{"compound": "S0.59Sb0.2As0.14Se0.07 glass", "method": "ML-r2SCAN+D3", "remark": "a learned potential made the glass", "estimated band gap (tail states excluded) [eV]": 1.66}
{"compound": "TbZn(100) (Pm-3m)/tungsten trioxide (001) (P4/nmm) junction", "method": "ML-r2SCAN+rVV10", "remark": "this method failed a lab check", "interface separation energy [J/m²]": 4.00}